Estimates for ideal, clean interfaces

{"formula": "P42/m PdS(001) on I4/mmm Ca4As2O(001)", "xc": "ML-r2SCAN+rVV10", "interface separation energy [J/m^2]": 1.72}
{"formula": "Im-3m W(111) on Fm-3m Ir(100)", "xc": "ML-r2SCAN+rVV10", "interface separation energy [J/m^2]": 5.97}
{"formula": "film of Cs (100) (Im-3m) on NdGa2 (10-12) (P6/mmm)", "xc": "ML-r2SCAN+rVV10", "interface separation energy [J/m^2]": 0.87}
{"formula": "film of Li (110) (Im-3m) on Mg3NF3 (100) (Pm-3m)", "xc": "ML-r2SCAN+rVV10", "remark": "this method failed a lab check: work of separation", "interface separation energy [J/m^2]": 0.73}
{"formula": "film of PrH2 (110) (Fm-3m) on YMg (110) (Pm-3m)", "xc": "ML-r2SCAN+rVV10", "interface separation energy [J/m^2]": 1.68}
{"formula": "film of Ni2In3 (10-10) (P-3m1) on Cu (111) (Fm-3m)", "xc": "ML-r2SCAN+rVV10", "interface separation energy [J/m^2]": 2.65}
{"formula": "film of ZrN (100) (Fm-3m) on LaMg3 (111) (Fm-3m)", "xc": "ML-r2SCAN+rVV10", "interface separation energy [J/m^2]": 1.63}
{"formula": "Fm-3m Cu(110) on P3121 GeO2(10-11)", "xc": "ML-r2SCAN+rVV10", "remark": "this method failed a lab check: work of separation", "interface separation energy [J/m^2]": 1.93}
{"formula": "film of Ir2Si (010) (Pnma) on ZrSi2 (010) (Cmcm)", "xc": "ML-r2SCAN+rVV10", "interface separation energy [J/m^2]": 4.87}
{"formula": "film of Ba2NF (10-14) (R-3m) on BaH2 (100) (Pnma)", "xc": "ML-r2SCAN+rVV10", "interface separation energy [J/m^2]": 0.7}
{"formula": "film of ScVO4 (101) (I41/amd) on HfSiO4 (101) (I41/amd)", "xc": "ML-r2SCAN+rVV10", "interface separation energy [J/m^2]": 3}
{"formula": "film of MgPd (100) (Pm-3m) on Bi2OS2 (001) (P4/nmm)", "xc": "ML-r2SCAN+rVV10", "remark": "this method failed a lab check: work of separation", "interface separation energy [J/m^2]": 1.18}
{"formula": "film of Sr3SnO (110) (Pm-3m) on Cu (111) (Fm-3m)", "xc": "ML-r2SCAN+rVV10", "interface separation energy [J/m^2]": 1.22}
{"formula": "film of Cs (110) (Im-3m) on MoSi2 (001) (I4/mmm)", "xc": "ML-r2SCAN+rVV10", "interface separation energy [J/m^2]": 0.99}
{"formula": "film of AlO2H (100) (Pnma) on Pb2O3 (10-1) (P21/c)", "xc": "ML-r2SCAN+rVV10", "interface separation energy [J/m^2]": 0.76}
{"formula": "I4/mcm Pt3Ge(112) on Fd-3m Ge(100)", "xc": "ML-r2SCAN+rVV10", "remark": "this method failed a lab check: work of separation", "interface separation energy [J/m^2]": 2.36}
{"formula": "film of Cr3C (010) (Pnma) on AlInN2 (100) (Pmc21) [wurtzite (11-20)]", "xc": "ML-r2SCAN+rVV10", "remark": "this method failed a lab check: work of separation", "interface separation energy [J/m^2]": 3.63}
{"formula": "film of Co2B (211) (I4/mcm) on CuMnAs (001) (P4/nmm)", "xc": "ML-r2SCAN+rVV10", "interface separation energy [J/m^2]": 3.56}
{"formula": "film of MoP (10-11) (P-6m2) on Fe2O3 (10-11) (R-3c)", "xc": "ML-r2SCAN+rVV10", "remark": "this method failed a lab check: work of separation", "interface separation energy [J/m^2]": 2.44}
{"formula": "film of V2AlC (0001) (P63/mmc) on ScGe (001) (Cmcm)", "xc": "ML-r2SCAN+rVV10", "interface separation energy [J/m^2]": 3.38}
{"formula": "film of V2GaC (0001) (P63/mmc) on GaS (0001) (P63/mmc)", "xc": "ML-r2SCAN+rVV10", "remark": "this method failed a lab check: work of separation", "interface separation energy [J/m^2]": 1.5}
{"formula": "film of Mg (0001) (P63/mmc) on PtTe (0001) (R-3m)", "xc": "ML-r2SCAN+rVV10", "interface separation energy [J/m^2]": 0.9}
{"formula": "film of HfMo2 (110) (Fd-3m) on GdGaO3 (001) (Pnma)", "xc": "ML-r2SCAN+rVV10", "remark": "this method failed a lab check: work of separation", "interface separation energy [J/m^2]": 3.16}
{"formula": "film of VB2 (10-12) (P6/mmm) on LaMg (110) (Pm-3m)", "xc": "ML-r2SCAN+rVV10", "interface separation energy [J/m^2]": 3.22}
{"formula": "Pm-3m TmAu(110) on P63/mcm Nb5N6(0001)", "xc": "ML-r2SCAN+rVV10", "interface separation energy [J/m^2]": 2.3}
{"formula": "film of Cr2AlC (0001) (P63/mmc) on Mg2NF (101) (I41/amd)", "xc": "ML-r2SCAN+rVV10", "remark": "this method failed a lab check: work of separation", "interface separation energy [J/m^2]": 1.25}
{"formula": "film of ZrGe (010) (Pnma) on PtTe2 (0001) (P-3m1)", "xc": "ML-r2SCAN+rVV10", "interface separation energy [J/m^2]": 1.31}
{"formula": "film of ZrRh3 (100) (Pm-3m) on CeO2 (111) (Fm-3m)", "xc": "ML-r2SCAN+rVV10", "remark": "this method failed a lab check: work of separation", "interface separation energy [J/m^2]": 2.31}
{"formula": "film of Ag3Sn (001) (Pmmn) on AuSn (0001) (P63/mmc)", "xc": "ML-r2SCAN+rVV10", "interface separation energy [J/m^2]": 1.83}
{"formula": "R-3 CaSnO3(0001) on P21/m ZrSe3(001)", "xc": "ML-r2SCAN+rVV10", "interface separation energy [J/m^2]": 0.42}
{"formula": "film of PbO (100) (Pbcm) on Sr2B2O5 (101) (P21/c)", "xc": "ML-r2SCAN+rVV10", "interface separation energy [J/m^2]": 0.53}
{"formula": "Pnma Ru4Si3(010) on P63mc GaN(11-20)", "xc": "ML-r2SCAN+rVV10", "remark": "this method failed a lab check: work of separation", "interface separation energy [J/m^2]": 2.17}